A fitted model's guesses for real and hypothetical materials (not calculations).

[ML-r2SCAN meta-GGA] Zr3ScV2B4Ir10 in C2: universal anisotropic index = 0.24
[ML-r2SCAN meta-GGA] CuTiSnS4 in Imma: universal anisotropic index = 0.3
[ML-r2SCAN meta-GGA] Rh4Ge3Sb in Pm: universal anisotropic index = 0.9
[ML-r2SCAN+rVV10] CsPrSe2 in R-3m: universal anisotropic index = 0.7
[ML-r2SCAN+rVV10] Y5AsCo4 in I4/mmm: universal anisotropic index = 0.09
[ML-r2SCAN meta-GGA] Zr4Ga3 in P6/mmm: universal anisotropic index = 0.03
[ML-r2SCAN meta-GGA] ScZn2Si2 in I4/mmm: universal anisotropic index = 1.4
[ML-r2SCAN meta-GGA] Ga3Sr4Sn4 in Immm: universal anisotropic index = 0.4
[ML-r2SCAN meta-GGA] Tm2Al3In2 in C2/m: universal anisotropic index = 0.4
[ML-r2SCAN+rVV10] Sc2Si4O11 in P-4m2: universal anisotropic index = 1.1
[ML-r2SCAN meta-GGA] Ca2La3Fe5B10 in Pnma: universal anisotropic index = 0.4
[ML-r2SCAN meta-GGA] YGaF6 in R-3: universal anisotropic index = 6
[ML-r2SCAN+rVV10] Cs2Sn2S5 in C2/c: universal anisotropic index = 0.8
[ML-r2SCAN meta-GGA] ScThNi2Al4 in Amm2: universal anisotropic index = 0.7
[ML-r2SCAN meta-GGA] LaIr2Mg2 in P4/nmm: universal anisotropic index = 0.5
[ML-r2SCAN meta-GGA] Al2Ga2BMo in I4mm: universal anisotropic index = 0.5
[ML-r2SCAN meta-GGA] Pd2V3Cu in P-3m1: universal anisotropic index = 1.7
[ML-r2SCAN meta-GGA] SrRhCuAl5 in Imm2: universal anisotropic index = 0.15
[ML-r2SCAN meta-GGA] Na3Mg2ZrO6 in C2/m: universal anisotropic index = 0.4
[ML-r2SCAN+rVV10] stage-2 lithiated graphite (LiC12): universal anisotropic index = 14
[ML-r2SCAN meta-GGA] CaRh4Ga2Si in R-3m: universal anisotropic index = 0.8
[ML-r2SCAN meta-GGA] LuNiSn4 in Cmmm: universal anisotropic index = 0.4
[ML-r2SCAN meta-GGA] IrPd5Sn in P4/mmm: universal anisotropic index = 0.7
[ML-r2SCAN+U] Ba2AgCoH8 in Cmmm: universal anisotropic index = 0.8